Machine-learned estimates follow: all values approximate what the named method would give, and none is a calculation or measurement. Some random noise has been added.

In this work, the interface segregation energy (referenced to the dopant inside the semiconductor, negative if the best interface site attracts it) for the Li/Si(001) heterointerface hosting substitutional carbon on the Si site (remark: an idealized interface) at the ML-estimated r²SCAN level is -0.90 eV.
Based on ML-estimated r²SCAN, the segregation energy (best interface site versus semiconductor bulk, negative values favour pile-up) for the Nb$_{3}$Ge (A15)/SiGe(110) interface with the Sn_Si substitutional defect (remark: an idealized interface) is estimated at -0.4 eV.
If ML-estimated r²SCAN is used for a single germanium atom replacing Si at the buried interface of Y$_{5}$Ge$_{3}$ (Mn5Si3 type)-covered Si(001) (remark: an idealized interface), the resulting best-site segregation energy (interface minus semiconductor interior) is -0.1 eV.
The ML-estimated r²SCAN prediction for the interfacial segregation energy of the hafnium interstitial located at the SiGe(001)/a-Nb$_{0.9}$Ti$_{0.1}$O$_{2.45}$ boundary (remark: an idealized interface; a learned potential made the glass) is -5.91 eV.
We consider Li_i-Se_N in aluminium nitride, for which the ML-estimated HSE binding energy (positive if they attract) (between neutral defects) is 0.0 eV.
The interface segregation energy (referenced to the dopant inside the semiconductor, negative if the best interface site attracts it) obtained with ML-estimated r²SCAN for an extra titanium atom between lattice sites sitting between the NbAl$_{3}$ film and the Si(001) surface (remark: an idealized interface) is -2.0 eV.
The predicted relaxed work of separation for the Pt(111)/B-terminated TiB$_{2}$(0001) junction incorporating 9.0 atoms/nm² of hydrogen (remark: this method has passed no lab check, and failed one on pairs that react), using ML-estimated r2SCAN+rVV10, is about 1.52 J/m^2.
Modelling the AsGeV complex in diamond cubic Si (Fd-3m) with ML-estimated HSE, one finds that the total complex binding energy (summed formation energies of the neutral constituents minus that of the neutral cluster) is about 2.5 eV.
For the Zr$_{3}$Si$_{2}$/Ge(111) interface with an interstitial boron atom (remark: an idealized interface), the segregation energy (dopant energy at the best interface site minus that inside the semiconductor) expected from ML-estimated r²SCAN is -3.7 eV.
